Surrogate-model predictions for possibly hypothetical materials (not simulated directly):

When Na2NiAlGa2 [Ibam] is calculated with ML-r²SCAN, the average interband dielectric loss factor ε″ over the 800–2500 nm band is 24.9. We ran ML-r²SCAN+U+rVV10 on monoclinic BaLa₂Co₃O₉ [Cm] and found that its net spin moment is 0.263 μB/atom.